Estimated by a model fitted to DFT

{"formula": "Co2B(101)/SmRh(100) stack", "xc": "surrogate r2SCAN+rVV10", "work of interfacial separation [J m-2]": 4.14}
{"formula": "P63mc MoN(10-10) on R-3m SrCN2(01-12)", "xc": "surrogate r2SCAN+rVV10", "remark": "this method failed a lab check: work of separation", "work of interfacial separation [J m-2]": 1.58}